Machine-learning estimates, not calculations

Crystal  Method  Work of separation per unit area [J/m2]
P-3m1 Nd2O2S(0001) on Fm-3m RbBr(100)  ML-r2SCAN+rVV10  0.37
Pm-3m NdCd(110) on C2/m CuAl(10-1)  ML-r2SCAN+rVV10  2.3
Pnma NiSi (001)/I4/mcm Ta<sub>2</sub>Ni (110)  ML-r2SCAN+rVV10  4.95
I4/mcm Mo<sub>5</sub>Ge<sub>3</sub> (110)/P-6m2 LiPd (10-10)  ML-r2SCAN+rVV10  3.21